Machine-learning estimates, not calculations

Crystal	System	Functional	E_b for P_Hf (q = +1) + Cr_i (q = +2) ⇌ (P_Hf-Cr_i) (q = +3) (> 0 is attractive) [eV]
ferroelectric orthorhombic hafnium(IV) oxide	Cr-P pair (Cr_i–P_Hf)	ML-estimated HSE06	0.87